{"compound": "orthorhombic LaFe₂Ga(0 0 1) surface", "space_group": "No. 51", "method": "ML-DFT-r2SCAN", "surface energy γ [J m⁻²]": 0.74}
{"compound": "MoB on β-Ga2O3(100)", "method": "ML-DFT-r2SCAN", "interfacial energy σ [J m⁻²]": 2.41}
{"compound": "rhombohedral LiNbO₃", "space_group": "No. 161", "system": "molybdenum at the niobium position", "method": "ML-DFT-HSE06", "remark": "further charges may be stable", "(0/+) thermodynamic transition level above the valence band edge [eV]": 3.75}
{"compound": "rhombohedral MgCN₂", "space_group": "No. 166", "method": "ML-DFT-r2SCAN", "shear modulus of elasticity [GPa]": 33.0}